Estimated by a model fitted to DFT

{"formula": "monoclinic ZrO2", "sg": "P21/c", "case": "S on O's site next to a vacancy of Zr", "xc": "estimated HSE06", "E_bind (positive if bound) for S_O^+2 + V_Zr^0 → (S_O-V_Zr)^+2 [eV]": 6.29}
{"formula": "α-quartz silica", "sg": "P3221, No. 154", "case": "Zn_Si-Nb_Si associate", "xc": "ML-HSE06", "E_bind (positive if bound) for Nb_Si^+1 + Zn_Si^0 → (Nb_Si-Zn_Si)^+1 [eV]": 0.94}
{"formula": "α-alumina", "sg": "R-3c, No. 167", "case": "Cu_i-Ti_Al associate", "xc": "ML-estimated HSE06", "remark": "shallow levels aren't counted", "(+3/+2) level's depth below the conduction band minimum [eV]": 6.01}
{"formula": "zinc-blende SiGe", "sg": "F-43m", "case": "Se on Si's site next to interstitial Cr, an ordered alloy", "xc": "surrogate HSE06", "E_bind (positive if bound) for Se_Si^0 + Cr_i^0 → (Se_Si-Cr_i)^0 [eV]": 0.76}
{"formula": "hexagonal silicon carbide", "sg": "P63mc, No. 186", "case": "Ti_i migration, 4H, q=0", "xc": "ML-HSE06", "migration barrier [eV]": 2.67}
{"formula": "rhombohedral lanthanum aluminate", "sg": "R-3c, No. 167", "case": "Li_Al-Ga_La associate", "xc": "ML-predicted HSE06", "remark": "shallow levels aren't counted", "(−2/−4) level relative to the valence band maximum [eV]": 4.95}
{"formula": "α-tin monoxide", "case": "Ti_Sn-Mo_Sn associate", "xc": "estimated HSE06", "remark": "shallow levels aren't counted", "(+1/0) level relative to the valence band maximum [eV]": 0.53}
{"formula": "ceria (CeO2)", "case": "Te_O-Sr_Ce associate", "xc": "surrogate HSE06", "E_bind (positive if bound) for neutral pair from neutral constituents [eV]": 2.65}
{"formula": "monoclinic HfO2", "sg": "P21/c", "case": "Ti on Hf's site next to interstitial Cu", "xc": "surrogate HSE06", "remark": "shallow levels aren't counted", "(+2/+1) level relative to the valence band maximum [eV]": 2.39}
{"formula": "cubic zinc selenide", "sg": "F-43m, No. 216", "case": "Mn_i migration, zinc-blende, q=+1", "xc": "ML-r2SCAN", "migration barrier [eV]": 0.5}
{"formula": "CuAu-I ordered In0.5Ga0.5As", "case": "Lu_Ga-Li_Ga associate, ordered alloy", "xc": "ML-HSE06", "E_bind (positive if bound) for Li_Ga^-1 + Lu_Ga^0 → (Li_Ga-Lu_Ga)^-1 [eV]": 0.13}
{"formula": "hexagonal gallium nitride", "sg": "P63mc, No. 186", "case": "Ru_i migration, wurtzite, q=+1", "xc": "estimated r2SCAN", "migration barrier [eV]": 1.22}
{"formula": "rutile germanium dioxide", "sg": "P42/mnm, No. 136", "case": "V_Ge-Sr_Ge associate", "xc": "estimated HSE06", "E_bind (positive if bound) for Sr_Ge^-2 + V_Ge^0 → (Sr_Ge-V_Ge)^-2 [eV]": 2.17}
{"formula": "CaF2", "sg": "Fm-3m", "case": "Se migration by the vacancy mechanism, fluorite-type, on F's site, paired with a vacancy of F, charge -2", "xc": "estimated HSE06", "migration barrier [eV]": 3.13}
{"formula": "tetragonal strontium titanate", "sg": "I4/mcm, No. 140", "case": "Nb_Sr-Ca_Ti associate", "xc": "ML-HSE06", "remark": "shallow levels aren't counted", "(0/−1) level relative to the valence band maximum [eV]": 2.93}
{"formula": "cubic yttrium oxide", "sg": "Ia-3, No. 206", "case": "F_i migration, bixbyite, q=+1", "xc": "ML-estimated r2SCAN", "migration barrier [eV]": 1.98}
{"formula": "wurtzite BeO", "sg": "P63mc", "case": "C on O's site next to Cl on O's site", "xc": "ML-HSE06", "remark": "shallow levels aren't counted", "(+4/+3) level relative to the valence band maximum [eV]": 0.8}
{"formula": "diamond (carbon)", "case": "In_C-Bi_C associate", "xc": "surrogate HSE06", "remark": "shallow levels aren't counted", "(0/−1) level's depth below the conduction band minimum [eV]": 0.86}
{"formula": "monoclinic IGZO", "sg": "P2/m, No. 10", "case": "Sn_Zn-Li_In associate, ordered alloy", "xc": "ML-estimated HSE06", "E_bind (positive if bound) for neutral pair from neutral constituents [eV]": 5.58}
{"formula": "wurtzite aluminum nitride", "sg": "P63mc, No. 186", "case": "P_N-C_N associate", "xc": "ML-predicted HSE06", "remark": "shallow levels aren't counted", "(+1/0) level relative to the valence band maximum [eV]": 1.66}
{"formula": "zinc blende gallium arsenide", "sg": "F-43m, No. 216", "case": "F_i-Ba_Ga associate", "xc": "ML-predicted HSE06", "remark": "shallow levels aren't counted", "(+1/0) level relative to the valence band maximum [eV]": 0}
{"formula": "rutile tin dioxide", "case": "Mn_i-Sb_Sn associate", "xc": "ML-estimated HSE06", "remark": "shallow levels aren't counted", "(+4/+3) level relative to the valence band maximum [eV]": 0.86}
{"formula": "hexagonal molybdenum disulfide", "sg": "P63/mmc, No. 194", "case": "interstitial vanadium diffusion, bulk 2H, q=+3", "xc": "ML-predicted HSE06", "migration barrier [eV]": 1.29}
{"formula": "Pt", "sg": "Fm-3m", "case": "Ta migration by the vacancy mechanism, fcc, on Pt's site, paired with a vacancy of Pt", "xc": "ML-estimated r2SCAN", "migration barrier [eV]": 1.49}